At the ML-DFT-HSE06 level, AgYSe2 (space group #19) shows an electronic dipole polarizability of 15.9 Å³ per formula unit.
At the ML-DFT-HSE06 level, Cr2NaRb3O8 (space group #71) shows an electronic dipole polarizability of 20.0 Å³ per formula unit.
At the ML-DFT-r2SCAN level, PbSi4O9 (space group #5) shows an electronic dipole polarizability of 17.2 Å³ per formula unit.
According to ML-DFT-HSE06, VPbMnO4 (space group #44) has an electronic dipole polarizability of 13.1 Å³ per formula unit.
According to ML-DFT-HSE06, GaSnI4 (space group C2/m) has an electronic dipole polarizability of 35.2 Å³ per formula unit.
At the ML-DFT-HSE06 level, GaMnY3S7 (space group #173) shows an electronic dipole polarizability of 38.3 Å³ per formula unit.
At the ML-DFT-r2SCAN level, Tm2Sr3O5F2 (space group #139) shows an electronic dipole polarizability of 19.1 Å³ per formula unit.
According to ML-DFT-HSE06, AlScSr2B6O14 (space group #15) has an electronic dipole polarizability of 23.1 Å³ per formula unit.
At the ML-DFT-HSE06 level, Cr2NaRb4CsF12 (space group #59) shows an electronic dipole polarizability of 21.1 Å³ per formula unit.
At the ML-r²SCAN and r²SCAN+rVV10 level, CuRbBr3 (space group #12) shows an electronic dipole polarizability of 18.8 Å³ per formula unit.
According to ML-DFT-HSE06, EuHCl (space group #129) has an electronic dipole polarizability of 6.65 Å³ per formula unit.
At the ML-DFT-r2SCAN level, ScAsS3 (space group #33) shows an electronic dipole polarizability of 19.0 Å³ per formula unit.
At the ML-DFT-r2SCAN level, (NH4)2In2B2V4O16(OH)2 (space group P-1) shows an electronic dipole polarizability of 20.8 Å³ per formula unit.
At the ML-DFT-HSE06 level, TlFeP4O12 (space group #15) shows an electronic dipole polarizability of 22.4 Å³ per formula unit.
According to ML-DFT-HSE06, Ni5In6O15 (space group #155) has an electronic dipole polarizability of 40.8 Å³ per formula unit.
At the ML-DFT-HSE06 level, AlLiPoGe7 (space group #2) shows an electronic dipole polarizability of 38.3 Å³ per formula unit.
At the ML-DFT-r2SCAN level, WScN3 (space group #5) shows an electronic dipole polarizability of 11.5 Å³ per formula unit.
At the ML-r²SCAN+U and HSE06 level, Pb2Fe3O8 (space group #14) shows an electronic dipole polarizability of 26.0 Å³ per formula unit.
At the ML-r²SCAN and r²SCAN+rVV10 level, YK3Cl6 (space group #14) shows an electronic dipole polarizability of 23.1 Å³ per formula unit.
At the ML-DFT-HSE06 level, MgSrO3 (space group #62) shows an electronic dipole polarizability of 5.89 Å³ per formula unit.
At the ML-r²SCAN and HSE06 level, MnF4 (space group #43) shows an electronic dipole polarizability of 5.25 Å³ per formula unit.
At the ML-DFT-r2SCAN level, Mo3In2O12 (space group #113) shows an electronic dipole polarizability of 30.3 Å³ per formula unit.
At the ML-DFT-HSE06 level, Co4MnLu2Ca2O14 (space group #14) shows an electronic dipole polarizability of 39.3 Å³ per formula unit.
At the ML-r²SCAN+U and HSE06 level, Cr3Si6Ir2PtO21 (space group #2) shows an electronic dipole polarizability of 39.9 Å³ per formula unit.
According to ML-DFT-HSE06, AgLaSe2 (space group #19) has an electronic dipole polarizability of 17.1 Å³ per formula unit.
At the ML-DFT-HSE06 level, W3MoV4O15 (space group #62) shows an electronic dipole polarizability of 40.8 Å³ per formula unit.
At the ML-DFT-HSE06 level, YTlP2 (space group #166) shows an electronic dipole polarizability of 16.9 Å³ per formula unit.
According to ML-r²SCAN and r²SCAN+rVV10, NbCu3Te2Se2 (space group #35) has an electronic dipole polarizability of 32.1 Å³ per formula unit.
At the ML-DFT-r2SCAN level, CuCaSrBrO2 (space group #4) shows an electronic dipole polarizability of 12.9 Å³ per formula unit.
At the ML-r²SCAN+U and HSE06 level, CaMgCrP2O8 (space group #9) shows an electronic dipole polarizability of 13.3 Å³ per formula unit.
According to ML-r²SCAN+rVV10 and PBEsol+U, AgRb2SbS4 (space group #14) has an electronic dipole polarizability of 30.0 Å³ per formula unit.
According to ML-r²SCAN+U and HSE06, BiAsO3 (space group #148) has an electronic dipole polarizability of 10.3 Å³ per formula unit.